Compound, Space group, Functional, Result
Ge15 Mo1 Pd16, "Cm, monoclinic", ML-DFT (r2SCAN), largest atomic magnetic moment 1.42 μ_B
Mg1 Nb4 Pt5, "P4/mmm, tetragonal", ML-DFT (r2SCAN), minimum unscreened ħω_p over polarizations 4.43 eV
Ti2Ni4GeP3, P4mm, ML-DFT (r2SCAN), imaginary dielectric function ε2 (interband only) at 0.75 eV 42.4
Bi3HfVO9, P21, ML-DFT (r2SCAN), C66 46.0 GPa